- V2Ga5 in contact with ZnO(000-1): ML-DFT-r2SCAN interfacial energy per unit area (γ_int) 0.6 J/m^2
- Ca6GaCuSi18P31N in P21: ML-r²SCANh formation energy from the elements -0.5 eV per atom